Machine-learning estimates, not calculations

crystal & symmetry & system & theory & remark & result \\
\hline
β-Si3N4 & - & Zr on the Si sublattice and Nb substituting for Si on neighbouring sites & estimated HSE06 & shallow levels aren't counted & thermodynamic +1/0 level above the valence band 3 eV \\
wurtzite ZnO & P63mc & first-neighbour pair formed by a vacant Zn site and the Ag_Zn substitutional defect & estimated HSE06 & - & binding energy (positive if they attract) (Fermi level at the valence band's top) 0.58 eV \\